Approximate values: calculated results with some random noise added.

For Sb for Si in plane 2 (site 4, with 3 Ti and 3 Si as neighbours) at a contact of amorphous Ti0.50Si0.50 on Si, sample 14, the shift of the electron barrier at the approximate HSE06 + spin-orbit coupling level of theory is about -0.07 eV.
The approximate r2SCAN+rVV10 prediction for the work of separation of an Al2Ge2O7(100) (C2/c)/In4Sn3O12(001) (P-1) stack is about 1.32 J/m².
The approximate r2SCAN prediction for the transition level above valence band (+3/+1) of the (V_O–Sb_Sn) defect complex in rutile tin(IV) oxide (P4_2/mnm) is 0.4 eV.
We consider the In0.5Al0.5As/In0.5Ga0.5As(001) heterostructure with an interfacial As atom replaced by P (1.44×10¹⁴ cm⁻²), for which the approximate HSE06 segregation energy (from the interior of In0.5Al0.5As) is about 0.06 eV.
